Output of a DFT surrogate (not first-principles results).

1. Hf21.9Al11.6Zr1.8O64.7 glass: ML-r2SCAN with HSE06's shift (remark: a learned potential made the glass; this method failed a lab check) refractive index at 633 nm 1.992
2. Sn16.3Si12.7Ti4.3O66.7 glass: ML-r2SCAN with HSE06's shift (remark: a learned potential made the glass; this method failed a lab check) refractive index at 633 nm 1.832
3. amorphous Zn83Sn9In5W3 oxide: ML-r2SCAN with HSE06's shift (remark: a learned potential made the glass; this method failed a lab check) refractive index at 633 nm 2.090
4. amorphous Hf48Y22Zr22Si8 oxynitride with 35% N: ML-r2SCAN with HSE06's shift (remark: a learned potential made the glass; this method failed a lab check) refractive index at 633 nm 2.307
5. Ti24.2Mg13.6O62.1 glass: ML-r2SCAN with HSE06's shift (remark: a learned potential made the glass; this method failed a lab check) refractive index at 633 nm 2.182
6. amorphous Zr63Sr37 oxide: ML-r2SCAN with HSE06's shift (remark: a learned potential made the glass; this method failed a lab check) refractive index at 633 nm 2.001
7. amorphous Si83La17 oxynitride with 16% N: ML-r2SCAN with HSE06's shift (remark: a learned potential made the glass; this method failed a lab check) refractive index at 633 nm 1.678
8. SiN:H glass (75 at.% Si, 9 at.% N and 16 at.% H, 2.330 g/cm3): ML-r2SCAN with HSE06's shift (remark: a learned potential made the glass; this method failed a lab check) refractive index at 633 nm 3.85